Calculated results with some random noise added

β-gallia, Mg(Ga)-C(O) complex by approximate hybrid DFT (HSE06) (remark: C_O–Mg_Ga(+5) has rearranged away from the named sites; C_O–Mg_Ga(+5) may not be converged; the host may rearrange around C_O–Mg_Ga(+5); C_O(+5) may not be converged) -> association energy (positive means attraction) for (C(O)-Mg(Ga))[+5] from C(O)[+5] + Mg(Ga)[0] 4.2 eV
wurtzite gallium(III) nitride (P6₃mc), S(N)-Mn(Ga) complex by approximate hybrid DFT (HSE06) -> association energy (positive means attraction) for neutral pair from neutral constituents 2.86 eV